Values estimated by a neural network

With ML-r2SCAN, we obtain for the (101) facet of triclinic Rb₄TiO₄ (P-1, triclinic) a surface energy of 0.29 J/m².
With ML-r²SCAN+rVV10, we obtain for the (010) surface of Rb3La3P4Au3Se3S12 (C2/m) an ionization potential of 4.80 eV.
Calculations on orthorhombic Lu₂Hf₄Zn₃C₃ (Cmcm, orthorhombic) with ML-r2SCAN yield a shear modulus of 80 GPa.
With ML-r²SCAN+rVV10, we obtain for amorphous As50La50 (remark: a learned potential made the glass) a density of 6.05 g/cm³.
Calculations on H in an interstitial position (Hᵢ) in tetragonal ZnCN₂ (I-42d, tetragonal) with an ML model of the study of a defect (r²SCAN, against HSE06's band edges) (remark: further charges may be stable) yield a defect's formation energy in mid-gap, under the growth that favours it of 1.78 eV.
Calculations on the P3₁21 BaZnO₂(01-12)/P-4m2 InGaAs₂(100) [zincblende (110)] heterojunction with ML-r²SCAN+rVV10 with HSE06 band edges yield a valence offset (film less substrate) of -2.10 eV.
With ML-r2SCAN, we obtain for orthorhombic CuHf₂Sn₆ (Cmmm, orthorhombic) a bulk modulus of 86 GPa.
With ML-r²SCAN+rVV10, we obtain for the (010) facet of monoclinic Pd₂ZnSiS₄ (Pc, monoclinic) a surface energy of 0.54 J/m².
With ML-DD-RSH-CAM, we obtain for a P substitutional on Se (P_Se) in monoclinic HfSe₃ (P2₁/m, monoclinic) (remark: further charges may be stable) a transition level above valence band (0/-1) of 0.50 eV.
Calculations on non-crystalline Cu₀.₇₆Nb₀.₁₉Co₀.₀₅ with ML-r2SCAN (remark: a learned potential made the glass; the modulus is about 15% above a fully relaxed glass's) yield a Young's modulus of 102 GPa.
Calculations on Se₀.₈Ge₀.₁₁Sb₀.₀₇Ga₀.₀₂ glass with an ML model of a learned potential yield a density of 4.29 g/cm³.
With ML-r2SCAN, we obtain for triclinic Ba₃(VO)₂(NbO₄)₄ (P-1, triclinic) a hole mass of 8.5 m_e.
Calculations on the RhIn–BeTe(110) interface with ML-r²SCAN with HSE06 band edges (remark: this method failed a lab check) yield an electron barrier of 1.86 eV.
Calculations on Al3Sc(111) on YF3(010) (β-YF3 structure) with ML-r²SCAN+rVV10 (remark: this method failed a lab check) yield a work of separation of 0.41 J/m².
Calculations on TlCs7Co2O6 (Pm) with ML-HSE06 yield an electronic permittivity of 3.55.
With ML-r2SCAN, we obtain for rhombohedral FrCu₄As₂ (R-3m, rhombohedral) a plasma frequency of 3.85 eV.
With ML-r2SCAN, we obtain for orthorhombic OFeSi₂ (Cmcm, orthorhombic) a formation energy of -0.77 eV per atom.
Calculations on the (20-1) facet of monoclinic SrLiIn₁₅Ge₅Rh₅Au₅ (C2, monoclinic) with ML-RPBE yield an adsorption energy of N by RPBE of 0.79 eV.
Calculations on I4/mmm Mn₂Au(001) on top of I4mm BaSrTi₂O₆(110) [perovskite (100)] with ML-r²SCAN+rVV10 with HSE06 band edges (remark: this method failed a lab check) yield an electron barrier of 0.18 eV.
Calculations on (Be,Nb)O_x-inserted amorphous SiO₂/HfO₂ (inserted cations: 75% Be, 25% Nb) with ML-r2SCAN (remark: a learned potential made the glass; this method failed a lab check; the HfO2 is largely crystalline) yield a threshold shift of 0.086 V.
With ML-r²SCAN+U, we obtain for orthorhombic Ca₄Fe₄NiSe₂O₁₇ (Pmm2, orthorhombic) a hole mass of 3.3 m_e.
With ML-r²SCAN with HSE06 band edges, we obtain for the La₂Ni₃–F-terminated diamond(001) interface (remark: this method failed a lab check) an electron barrier of 0.36 eV.
Calculations on InAsO3 (R3m) with ML-r²SCAN+rVV10 yield a mean electron effective mass of 0.48 electron masses.
Calculations on monoclinic Ba₈Sb₄O₁₇ (Cm, monoclinic) with ML-r2SCAN yield a predicted band gap of 2.58 eV.
With ML-DD-RSH-CAM, we obtain for Ga on Si's site in RuSi (P213) (remark: further charges may be stable) a transition level above valence band (0/-1) of 0.00 eV.
Calculations on the interface of In₀.₃₇₅Ga₀.₆₂₅As₀.₄₃₇₅Sb₀.₅₆₂₅ with In₀.₁₈₇₅Ga₀.₈₁₂₅As₀.₃₇₅Sb₀.₆₂₅ on a (110) GaSb substrate with ML-HSE06 + SOC (remark: this method failed a lab check) yield a hole barrier from the first layer into the second of -0.06 eV.
Calculations on monoclinic CaGaTiN₃ (Cc, monoclinic) (temperature: 300) with ML-r2SCAN yield a mean lattice thermal conductivity with one isotope of each element at 300 K by the Boltzmann equation in r2SCAN of 14.3 W/(m K).
Calculations on orthorhombic LiCaP (Imm2, orthorhombic) with ML-r2SCAN yield a hole mass of 0.46 m_e.
Calculations on amorphous Nb21Te57Se22 with ML-r²SCAN+rVV10 (remark: a learned potential made the glass) yield a density of 5.35 g/cm³.
With ML-r2SCAN, we obtain for trigonal TmYO₂Cl₂ (P3m1, trigonal) (remark: without LO-TO splitting) a highest zone-center phonon frequency of 551 cm⁻¹.
Calculations on the rhombohedral trifluoride-type AlF₃(01−12)/Na(110) interface with ML-r²SCAN+rVV10 (remark: this method failed a lab check) yield a work of separation of 0.65 J/m².
With ML-r²SCAN+rVV10 with HSE06 band edges, we obtain for the Fm-3m ZrO₂(111)/R-3m Sr₃V₂O₈(0001) heterojunction a valence offset (film less substrate) of -0.37 eV.